(100) Ca2FeO6W surface (P-1, no. 2), from the bulk band edges by ML-r2SCAN+U -> ionization energy 4.6 eV